Machine-learning estimates, not calculations

{"compound": "rhombohedral Ni3C (11-23) on cubic Ar (110)", "method": "ML-estimated r²SCAN+rVV10", "remark": "this method failed a lab check: work of separation", "work of separation [J/m²]": 0.2}
{"compound": "monoclinic Cu6Sn5 (100) on tetragonal Ta2Ni (101)", "method": "ML-estimated r²SCAN+rVV10", "work of separation [J/m²]": 3.6}
{"compound": "MoSi2-type OsAl2 (101) on cubic NaCl (100)", "method": "ML-estimated r²SCAN+rVV10", "work of separation [J/m²]": 0.36}
{"compound": "P63/mmc CaIn2P2(0001) on P-3m1 MgO2H2(0001)", "method": "ML-estimated r²SCAN+rVV10", "work of separation [J/m²]": 0.26}
{"compound": "body-centered cubic Li (110) on cubic ZrRu (111)", "method": "ML-estimated r²SCAN+rVV10", "work of separation [J/m²]": 2.58}
{"compound": "tetragonal Ta2Ni (211) on tetragonal FePt (001)", "method": "ML-estimated r²SCAN+rVV10", "work of separation [J/m²]": 5.98}
{"compound": "tetragonal MnPd (110) on tetragonal Ag2BaGeS4 (110)", "method": "ML-estimated r²SCAN+rVV10", "remark": "this method failed a lab check: work of separation", "work of separation [J/m²]": 1.5}
{"compound": "Pm-3m ScPt(110) on Cmc21 Ca3Ti2O7(100)", "method": "ML-estimated r²SCAN+rVV10", "remark": "this method failed a lab check: work of separation", "work of separation [J/m²]": 1.66}
{"compound": "Os (0001)/Mo-terminated MoB2 (0001)", "method": "ML-estimated r²SCAN+rVV10", "remark": "this method has passed no lab check, and failed one on pairs that react", "work of separation [J/m²]": 5.66}
{"compound": "Au (111)/NbN (110)", "method": "ML-estimated r²SCAN+rVV10", "remark": "this method has passed no lab check, and failed one on pairs that react", "work of separation [J/m²]": 2.66}
{"compound": "tetragonal WO3 (001) on cubic Cs2PtCl6 (100)", "method": "ML-estimated r²SCAN+rVV10", "work of separation [J/m²]": 0.16}
{"compound": "α-Ga (100) on fcc Cu (110)", "method": "ML-estimated r²SCAN+rVV10", "work of separation [J/m²]": 2.55}
{"compound": "Fm-3m Cu(111) on P-3m1 PtSe2(0001)", "method": "ML-estimated r²SCAN+rVV10", "work of separation [J/m²]": 1.28}
{"compound": "orthorhombic Sc2Te3 (001) on rhombohedral KYS2 (10-14)", "method": "ML-estimated r²SCAN+rVV10", "work of separation [J/m²]": 0.46}
{"compound": "Cmc21 Si2N2O(110) on R-3 MgPdF6(01-12)", "method": "ML-estimated r²SCAN+rVV10", "work of separation [J/m²]": 1.54}
{"compound": "cubic ZrN (100) on tetragonal Cu2HgGeS4 (110)", "method": "ML-estimated r²SCAN+rVV10", "remark": "this method failed a lab check: work of separation", "work of separation [J/m²]": 1.47}
{"compound": "Pm-3m Ti3AlN(110) on Fm-3m Pd(100)", "method": "ML-estimated r²SCAN+rVV10", "work of separation [J/m²]": 5.52}
{"compound": "orthorhombic VB (010) on tetragonal Ti4O5 (101)", "method": "ML-estimated r²SCAN+rVV10", "work of separation [J/m²]": 4.08}
{"compound": "trigonal SrMg2Sb2 (0001) on cubic C (111)", "method": "ML-estimated r²SCAN+rVV10", "work of separation [J/m²]": 2.13}
{"compound": "antifluorite Rh2P (111) on hexagonal Co (10-11)", "method": "ML-estimated r²SCAN+rVV10", "work of separation [J/m²]": 2.93}
{"compound": "I4/mcm CuAl2(211) on R32 Ni3S2(21-31)", "method": "ML-estimated r²SCAN+rVV10", "work of separation [J/m²]": 1.66}
{"compound": "tetragonal Pt2Si (100) on cubic SrMg (111)", "method": "ML-estimated r²SCAN+rVV10", "work of separation [J/m²]": 2.84}
{"compound": "P-3m1 PtTe2(0001) on P4/nmm BaHI(001)", "method": "ML-estimated r²SCAN+rVV10", "remark": "this method failed a lab check: work of separation", "work of separation [J/m²]": 0.2}
{"compound": "tetragonal V8N (110) on tetragonal BaTiO3 (210)", "method": "ML-estimated r²SCAN+rVV10", "remark": "this method failed a lab check: work of separation", "work of separation [J/m²]": 2.63}